AlNiCuBr₆ (R3), (10-17)-oriented surface; ML-r2SCAN+rVV10; surface energy: 0.24 J m-2